trititanium tetranitride (Ti₃N₄) [R-3m] was studied in ML-r2SCAN, quasi-harmonic to first order, where its direction-averaged linear expansion coefficient αL(300 K) computed with the r2SCAN functional equals 11.5 ppm/°C.
SbZn2MnF8 [P-1] was studied in ML-r2SCAN+U and HSE06, where its static dielectric constant ε0 equals 13.8.